Machine-learning estimates for known or invented materials (not simulated directly)

Al2CdSiS4 [Pmn2_1], (110) slab, from the bulk band edges by ML-HSE06 -> ionization potential 5.72 eV
MnNiF5 [C2/c], (001) surface, from the bulk band edges by ML-HSE06 -> ionization potential 9.09 eV